# Estimates from a network trained on simulations (not first-principles results)

Formula; Functional; Remark; Work of separation [J/m²]
cubic TiW(100) [bcc (100)] on a cubic PbSe(110) substrate; ML-r2SCAN+rVV10; this method failed a lab check; 2.28
monoclinic ScAl3N4(010) [wurtzite (11-20)] on a tetragonal RbN3(100) substrate; ML-r2SCAN+rVV10; this method failed a lab check; 0.76
hexagonal WN(0001) on a B2 VTc(110) substrate; ML-r2SCAN+rVV10; this method failed a lab check; 6.49
Fd-3m LiGa(100) on Pnma GeSe(001), fit 3; ML-r2SCAN+rVV10; this method failed a lab check; 0.96
I-4 Cu2ZnGeTe4(001) on Pm-3m BaZrO3(100); ML-r2SCAN+rVV10; this method failed a lab check; 0.95
hexagonal Zr(10-10) on an orthorhombic BaSi2O5(100) substrate; ML-r2SCAN+rVV10; this method failed a lab check; 0.90
tetragonal FeNi(101) on a trigonal CaMg2Sb2(10-11) substrate; ML-r2SCAN+rVV10; this method failed a lab check; 1.53
α-Pt2Si(101) on a tetragonal Zr3GeO8(001) substrate; ML-r2SCAN+rVV10; this method failed a lab check; 0.83
F-43m SiGe(110) on Pm-3m ScF3(100); ML-r2SCAN+rVV10; this method failed a lab check; 0.69
fcc Pt(111) on a tetragonal SnO2(100) substrate; ML-r2SCAN+rVV10; this method failed a lab check; 1.46
P4/mbm Mo3B2(110) on Fdd2 Ba3P4(100), fit 4; ML-r2SCAN+rVV10; this method failed a lab check; 2.62
Pm-3m YbPd(110) on Cmcm YGe3(010); ML-r2SCAN+rVV10; this method failed a lab check; 2.74
orthorhombic YAlO3(100) on a hexagonal ZnO(11-20) substrate; ML-r2SCAN+rVV10; this method failed a lab check; 1.77
face-centered cubic Ag(110) on a hexagonal GaN(11-20) substrate; ML-r2SCAN+rVV10; this method failed a lab check; 1.25
tetragonal ZrH2(112) on an orthorhombic SrCaGe(001) substrate, coincidence cell 2; ML-r2SCAN+rVV10; this method failed a lab check; 1.25
trigonal SnS2(0001) on a MAX-phase Ti2AlN(0001) substrate; ML-r2SCAN+rVV10; this method failed a lab check; 4.17
C15 MgCu2(111) on a trigonal AgScSe2(0001) substrate; ML-r2SCAN+rVV10; this method failed a lab check; 1.57
Fm-3m MgO(100) on Pm-3m KHgF3(100); ML-r2SCAN+rVV10; this method failed a lab check; 1.23
fcc Au(111) on a trigonal SnS2(0001) substrate; ML-r2SCAN+rVV10; this method failed a lab check; 0.61
tetragonal CdZnTe2(100) [zincblende (110)] on a hexagonal Ta3AlC2(0001) substrate; ML-r2SCAN+rVV10; this method failed a lab check; 2.39
C40 TaGe2(10-11) on an orthorhombic NbB(111) substrate; ML-r2SCAN+rVV10; this method failed a lab check; 3.61
cubic Fe(110) on a 4H SiC(0001)A substrate; ML-r2SCAN+rVV10; this method failed a lab check; 4.25
Pnma BaBr2(100) on Pna21 ZnSiN2(100); ML-r2SCAN+rVV10; this method failed a lab check; 0.70
cubic LiCl(100) on a cubic SrZrO3(100) substrate, coincidence cell 3; ML-r2SCAN+rVV10; this method failed a lab check; 0.92
hexagonal TiSe(10-10) on a trigonal La2O3(0001) substrate; ML-r2SCAN+rVV10; this method failed a lab check; 0.91
tetragonal BaO2(001) on a sulvanite-type Cu3VSe4(110) substrate; ML-r2SCAN+rVV10; this method failed a lab check; 0.63
perovskite GdGaO3(100) on a tetragonal ZrO2(001) substrate; ML-r2SCAN+rVV10; this method failed a lab check; 2.08
P-3m1 MgBe2N2(10-11) on Fd-3m Si(111), fit 4; ML-r2SCAN+rVV10; this method failed a lab check; 1.12
cubic HfN(100) on a tetragonal Ca2ZnN2(001) substrate; ML-r2SCAN+rVV10; this method failed a lab check; 1.52
cubic AgBr(100) on a hexagonal Ta4AlC3(0001) substrate; ML-r2SCAN+rVV10; this method failed a lab check; 2.38
tetragonal Bi2O2Se(103) on a cubic SiC2N4(100) substrate, coincidence cell 4; ML-r2SCAN+rVV10; this method failed a lab check; 0.97
hexagonal Mg(10-10) on a cubic Ag2O(110) substrate; ML-r2SCAN+rVV10; this method failed a lab check; 3.98